Predictions of a model fitted to DFT for real and hypothetical materials.

## SrRuRhO6 in P312
ML-HSE06 results
ε∞: 9.8

## NiAu3(111) surface in Pm-3m
ML-RPBE results
E_ads(N) from RPBE: 1.31 eV

## In0.6875Al0.3125As/AlSb heterojunction, (001) orientation, at the in-plane lattice constant of InAs
ML-HSE06 + spin-orbit coupling results
remark: this method failed a lab check
valence band offset ΔEv (positive if lower in AlSb): -0.31 eV

## Sr2PdCu3Ge4 in P-4m2
ML-r2SCAN results
ħω_p: 5.28 eV

## LiMnP in Pnma
ML-r2SCAN results
effective mass of holes: 1.09 m_e

## YZn/Si(111) interface, with Ag segregated at the interface
ML-r2SCAN results
interface energy E_int: -0.07 J/m²

## a-Sm0.7Ba0.3O1.35/4H-SiC gate stack
ML-r2SCAN with hybrid band edges results
remark: a learned potential made the glass; this method failed a lab check; 4f levels left out
conduction-edge offset (Sm0.7Ba0.3O1.35 minus 4H-SiC): -0.37 eV

## InGaAs2(100) (P-4m2) [zincblende (110)]/CuGaSe2(110) (I-42d) stack
ML-r2SCAN+rVV10 with HSE06 band edges results
valence band offset ΔEv (positive if lower in CuGaSe2): 0.34 eV